## thorium dioxide (110) [Fm-3m] covered by strontium molybdate (001) [I41/a]
ML-r2SCAN+rVV10 results
remark: this method failed a lab check
work of separation: 1.0 J/m^2

## silicon(100) [Fd-3m] covered by Bi2Te2Se(0001) [R-3m], lattice match 3
ML-r2SCAN+rVV10 results
remark: this method failed a lab check
work of separation: 0.7 J/m^2